Surrogate-model predictions

Task: estimate the estimated r²SCAN+rVV10 result for NdTe(100) [Fm-3m] grown on BP(100) [F-43m] (remark: this method failed a lab check: work of separation).
Answer: work of separation 2.1 J/m²